Output of a DFT surrogate for real and hypothetical materials (not simulated directly)

Hf3NZn3 (Fd-3m, #227)
functional: ML-r2SCAN
crystal binding energy relative to isolated atoms: 4.89 eV/atom